Formula & Space group & System & Method & Remark & Result \\
\hline
amorphous Fe$_{73}$Zr$_{8}$B$_{19}$ alloy (at.%) & - & - & ML-r²SCAN & a learned potential made the glass; the modulus is about 15% above a fully relaxed glass's & Young's modulus (Y) 158 GPa \\
Rh(111) on Ta-ended TaN(0001) (ε-TaN structure) & - & - & ML-r2SCAN+rVV10 & this method failed a lab check & work of separation (WoS) 6.5 J m⁻² \\
silver lithium mercury oxide AgLiHgO$_{2}$ & No. 129 & (101) face & ML-r²SCAN & - & E$_{vac}$ − E$_{VBM}$ 5.2 eV \\
Pd4Pt5 & I4/mmm & (116) surface & ML-r²SCAN & - & WF 5.4 eV \\
Ir$_{5}$Bi$_{2}$Sn$_{2}$Al$_{3}$Cs & No. 156 & - & ML-r2SCAN+rVV10 & - & plasma frequency ω$_{p}$ 3.6 eV \\
a-(Al$_{2}$O$_{3}$)$_{0.362}$(MgO)$_{0.462}$(Ta$_{2}$O$_{5}$)$_{0.177}$ & - & - & an ML model of a learned potential & - & ρ 4.6 g/cm³ \\
crystalline TcAl on amorphous Al2O3 with 2 O/nm² between them & - & - & ML-r²SCAN & a learned potential made the glass; this method failed a lab check & effective metal work function 4.6 eV \\
Zn3Sn & Pmmn & - & ML-r²SCAN & - & average linear thermal expansion coefficient at room temperature 25 ×10⁻⁶ K⁻¹ \\